Estimated by a model fitted to DFT

Task: estimate the surrogate HSE06 result for a nearest-neighbor pair of a K interstitial and a vacant C site in diamond (remark: shallow levels aren't counted).
Answer: (+1/0) level measured from the valence band maximum 0.91 eV

Q: What does surrogate HSE06 give for one La atom in place of a host Ga atom and F substituting for N side by side in wurtzite GaN (remark: shallow levels aren't counted)?
A: The thermodynamic +2/0 level above the valence band is 2.5 eV.

Q: What does ML-estimated HSE06 give for a vacancy of Zr next to interstitial Cr in baddeleyite (ZrO2) (remark: shallow levels aren't counted)?
A: The ε(+1/0) above the valence band maximum is 1.41 eV.

Q: What does ML-estimated HSE06 give for calcium in place of one indium atom next to scandium replacing an indium atom in bixbyite In2O3 (Ia-3) (remark: shallow levels aren't counted)?
A: The transition level for 0/-1 relative to the VBM is 0.89 eV.